Properties predicted by machine learning for possibly hypothetical materials (not first-principles results).

[ML-r2SCAN+rVV10] ZnHg3TeSe3 (Pmm2): average LTC at 300 K excluding isotope scattering, from r2SCAN Boltzmann transport calculations = 0.47 W/m-K